ML estimates (not calculations)

We ran ML-RPBE on the (11-20) surface of TaV3Te8 in R-3m and found that its RPBE-calculated hydrogen adsorption energy ΔE_H* is 0.09 eV.
We ran ML-RPBE on the (001) face of graţianite (Bi2MnS4) and found that its RPBE-calculated carbon adsorption energy ΔE_C* is 4.51 eV.
We ran ML-r²SCAN on the (0001) face of AcMn14Ge2N7 in #164 and found that its NH3 adsorption energy (r2SCAN) is -1.10 eV.
When the (001) surface of Co2Te2BrI in Pmm2 is calculated with ML-r²SCAN, the E_ad of N using r²SCAN is 2.21 eV.
When the (110) surface of RhCuAl2 in Cmme is calculated with an ML model of the study of adsorption in HSE06+D4 (starting from r2SCAN's structures), the OH adsorption energy (HSE06+D4) is -1.13 eV.
When the (001) surface of Au2InGa in Pmmn is calculated with ML-BEEF-vdW, on RPBE's structures, the energy of adsorption E_ad of hydrogen at the BEEF-vdW level is 0.27 eV.
When the (0001) face of Cr5Ge in #164 is calculated with ML-RPBE, the ΔE_CO* (RPBE) is -1.69 eV.
When the (112) face of Au2NiAl in #139 is calculated with ML-RPBE, the RPBE-calculated hydrogen adsorption energy ΔE_H* is -0.07 eV.
When the (100) face of Ti7O8N3 in #1 is calculated with ML-RPBE, the RPBE-calculated hydrogen adsorption energy ΔE_H* is -0.16 eV.
We ran ML-RPBE on the (10-1) face of Ta6WRu3 in #11 and found that its RPBE-calculated carbon adsorption energy ΔE_C* is 0.87 eV.
When the (110) surface of As2TeS2 in Cmc21 is calculated with an ML model of the study of adsorption in HSE06+D4 (starting from r2SCAN+rVV10's structures), the O* adsorption energy ΔE_ads (hybrid DFT, HSE06+D4) is 1.49 eV.
When the (010) surface of PdTa4Te4 in Pbam is calculated with ML-RPBE, the ΔE_OOH* (RPBE) is 4.50 eV.
When the (100) face of ZnZrO3 in #88 is calculated with an ML model of the study of adsorption in HSE06+D4 (starting from r2SCAN's structures), the F* adsorption energy ΔE_ads (hybrid DFT, HSE06+D4) is 1.37 eV.
When the (100) face of Na2SrCu5SnRu2 in #14 is calculated with an ML model of the study of adsorption in HSE06 (starting from r2SCAN's structures), the ΔE_H* (HSE06) is -0.49 eV.
We ran ML-r²SCAN on the (331) surface of La6YS8 in Fm-3m and found that its E_ad of H using r²SCAN is -0.45 eV.
When the (111) surface of YScZn2 in Fm-3m is calculated with an ML model of the study of adsorption in HSE06+D4 (starting from r2SCAN's structures), the H* adsorption energy ΔE_ads (hybrid DFT, HSE06+D4) is -0.95 eV.
We ran ML-r²SCAN on the (100) face of RhAlGe in #11 and found that its E_ad of H using r²SCAN is -0.09 eV.
When the (151) surface of IrSc2O4 in Cmcm is calculated with ML-RPBE, the RPBE-calculated nitrogen adsorption energy ΔE_N* is 0.13 eV.
We ran an ML model of the study of adsorption in HSE06+D4 (starting from r2SCAN's structures) on the (11-21) face of NdRhIn in #189 and found that its CO adsorption energy (HSE06+D4) is -1.99 eV.
When the (10-10) surface of ZnV4N3 in P63/mmc is calculated with ML-RPBE, the ΔE_CO* (RPBE) is -1.37 eV.
When the (001) face of SrCu3Rh2 in #62 is calculated with an ML model of the study of adsorption in HSE06 (starting from r2SCAN's structures), the ΔE_N* (HSE06) is 0.01 eV.
We ran an ML model of the study of adsorption in HSE06+D4 (starting from r2SCAN+rVV10's structures) on the (10-1) surface of PPoCl in P21/c and found that its CO adsorption energy (HSE06+D4) is -0.13 eV.
We ran an ML model of the study of adsorption in HSE06 (starting from r2SCAN's structures) on the (0001) surface of Ir2TiGa in P3 and found that its ΔE_H* (HSE06) is -0.69 eV.
We ran ML-RPBE on the (113) face of Sr2CuZn3 in #69 and found that its RPBE-calculated hydrogen adsorption energy ΔE_H* is -0.27 eV.
We ran ML-BEEF-vdW, on RPBE's structures on the (100) face of Ti2NbCdB4 in #215 and found that its energy of adsorption E_ad of nitrogen at the BEEF-vdW level is -2.44 eV.
When the (100) face of Y2W3Si in #25 is calculated with ML-r²SCAN, the CO adsorption energy (r2SCAN) is -3.05 eV.
When the (021) face of AlAu3 in #59 is calculated with an ML model of the study of adsorption in HSE06 (starting from r2SCAN's structures), the ΔE_S* (HSE06) is -0.64 eV.
We ran ML-RPBE on the (101) face of NiMn3Si2 in #74 and found that its ΔE_CO* (RPBE) is -1.48 eV.
When the (10-1) surface of Lu20Pa3HfTiSc15C32 in P1 is calculated with ML-RPBE, the RPBE-calculated carbon adsorption energy ΔE_C* is 1.54 eV.
We ran ML-RPBE on the (11-20) surface of Y11Ag2Ir2Se4 in P3m1 and found that its RPBE-calculated hydrogen adsorption energy ΔE_H* is -0.86 eV.
We ran ML-RPBE on the (101) surface of HfTe4 in P4/nbm and found that its RPBE-calculated hydrogen adsorption energy ΔE_H* is 0.41 eV.
When the (011) surface of CuFe2O4 in Imma is calculated with an ML model of the study of adsorption in HSE06+D4 (starting from r2SCAN+rVV10's structures), the H* adsorption energy ΔE_ads (hybrid DFT, HSE06+D4) is -1.83 eV.